Values estimated by a neural network for known or invented materials.

* Na2ZrGeO5 (P21/c), F on O's site: ML-HSE06 (remark: further charges may be stable) (+/0) thermodynamic transition level above the valence band edge 4.71 eV
* amorphous Hf62Y27Mg11 oxynitride with 19% N: ML-r2SCAN with HSE06's shift (remark: a learned potential made the glass; this method failed a lab check) estimated optical band gap (Tauc) 3.98 eV
* MnPtCuZn (F-43m): ML-r2SCAN free-carrier plasma frequency 6.65 eV
* Zn3Te2Se (Cc), substitutional Y impurity at the Zn site (YZn): ML-DD-RSH-CAM (remark: further charges may be stable) (0/−) thermodynamic transition level above the valence band edge 2.49 eV
* Zn0.9375Mg0.0625S/Hg0.125Zn0.875S heterostructure on GaAs(001): ML-HSE06+SOC (remark: this method failed a lab check) barrier height for holes going from Zn0.9375Mg0.0625S to Hg0.125Zn0.875S -0.14 eV
* non-crystalline Sn0.36In0.26Zr0.21Si0.17O1.87: ML-r2SCAN (remark: a learned potential made the glass) dielectric constant κ (static) 14.4
* NaTlSc4Zr2W4O24 (C2): ML-PBE0 (remark: without LO-TO splitting) highest Γ-point phonon frequency 906 1/cm
* BaGeGa (Pnma): ML-r2SCAN resistivity ρ at 300 K 131 uOhm cm